Estimates for ideal, clean interfaces

1. Pm-3m VIr3(110) on F-43m AlSb(110): ML-r²SCAN+rVV10 (remark: this method failed a lab check: work of separation) work of separation 3.2 J/m²